Estimates for ideal, clean interfaces

1. Ba(110) coating on zinc blende-structured SiC(110): ML-estimated r2SCAN+rVV10 (remark: this method failed its lab check) work of separation 2 J/m²
2. Zn(0001) coating on TiSi-terminated Ti₅Si₃(101̄1): ML-estimated r2SCAN+rVV10 (remark: this method has passed no lab check, and failed one on pairs that react) work of separation 2.4 J/m²